Estimated by a model fitted to DFT

GaSb, nitrogen interstitial adjacent to a chlorine-on-antimony substitution / surrogate HSE (remark: shallow levels aren't counted) / transition level above valence band (+1/-1) 0.65 eV
ZnO, copper interstitial adjacent to a chlorine-on-oxygen substitution / ML-HSE (remark: shallow levels aren't counted) / transition level above valence band (+3/+2) 0.35 eV
Si2N2O (Cmc21), nitrogen vacancy defect adjacent to a titanium-on-silicon substitution / surrogate HSE (remark: shallow levels aren't counted) / transition level above valence band (0/-1) 3.43 eV
zinc-blende CdTe (F-43m), Ga on Cd's site next to Zr on Cd's site / ML-estimated HSE (remark: shallow levels aren't counted) / transition level above valence band (+3/+1) 1.16 eV
GaN, hafnium-on-gallium substitution adjacent to a fluorine-on-nitrogen substitution / surrogate HSE (remark: shallow levels aren't counted) / transition level above valence band (+3/+1) 1.89 eV
zinc-blende GaAs (F-43m), P on As's site next to Y on Ga's site / surrogate HSE / binding energy (positive if they attract) (P_As(0) + Y_Ga(0) → P_As–Y_Ga(0)) 0.15 eV
zinc blende BN, lithium interstitial adjacent to a tungsten-on-boron substitution / ML-HSE / binding energy (positive if they attract) (between neutral defects) 2.97 eV
rhombohedral LaAlO3, copper interstitial adjacent to a silicon-on-lanthanum substitution / ML-estimated HSE / binding energy (positive if they attract) (Si_La(+1) + Cu_i(+1) → Si_La–Cu_i(+2)) 1.22 eV